orthorhombic RbGeCe2S4 (Cmcm) by ML-DFT-HSE06 → estimated bandgap energy 0.03 eV
cubic CaUF6 (Fm-3m) by ML-DFT-HSE06 → estimated bandgap energy 3.66 eV
monoclinic CrZrAu2Sb2 (Pm) by ML-DFT-HSE06 → estimated bandgap energy 0.00 eV
hexagonal Co4Ge3As (P-6m2) by ML-DFT-HSE06 → estimated bandgap energy 0.00 eV
triclinic C12H11CuIN3O (P-1) by ML-DFT-HSE06 → estimated bandgap energy 2.45 eV
Nb2(AsO4)3 (C2/c) by ML-DFT-HSE06 → estimated bandgap energy 0.28 eV
orthorhombic CsCoPaSe3 (Cmcm) by ML-DFT-HSE06 → estimated bandgap energy 1.18 eV
tetragonal Cu2Mg3BeHf2Se8 (P-4) by ML-DFT-HSE06 → estimated bandgap energy 0.86 eV
K3Ca3Sn7Se16 (I-4c2) by ML-DFT-HSE06 → estimated bandgap energy 0.00 eV
triclinic K4Hg3Sn2S9 (P1) by ML-DD-r²SCANH with spin-orbit coupling → estimated bandgap energy 3.40 eV
orthorhombic Be7As3SeN9 (Pmm2) by ML-DFT-HSE06 → estimated bandgap energy 2.95 eV
rhombohedral CuCS2N (R-3m) by ML-DFT-HSE06 → estimated bandgap energy 1.46 eV
NbSbO5 (P-3m1) by ML-DFT-HSE06 → estimated bandgap energy 3.82 eV
monoclinic Cs3RbAs2Au4 (P21) by ML-DFT-HSE06 → estimated bandgap energy 1.61 eV
triclinic C19H12BrN (P-1) by ML-DFT-HSE06 → estimated bandgap energy 2.92 eV
tetragonal Er2MgSe3 (I4/mmm) by ML-DFT-HSE06 (remark: 4f levels left out) → estimated bandgap energy 0.00 eV
trigonal In2BF9 (P321) by ML-DFT-HSE06 → estimated bandgap energy 6.83 eV
tetragonal RbLiBeTe2 (I-4m2) by ML-DFT-HSE06 → estimated bandgap energy 2.79 eV
orthorhombic LaSbO4 (Pnna) by an ML model of an optimally tuned hybrid with spin-orbit coupling → estimated bandgap energy 5.28 eV
orthorhombic Tl3I2Br (Immm) by ML-DFT-HSE06 → estimated bandgap energy 2.62 eV
cubic GeV4Te4Se4 (F-43m) by ML-DFT-HSE06 → estimated bandgap energy 0.20 eV
triclinic Cs6Cu4Mo8Pb3O33 (P1) by ML-DFT-HSE06 → estimated bandgap energy 2.89 eV
monoclinic SnBrO4F (C2/m) by ML-DFT-HSE06 → estimated bandgap energy 4.43 eV
monoclinic Rb4YBi(IO3)10 (C2) by ML-DFT-HSE06 → estimated bandgap energy 4.60 eV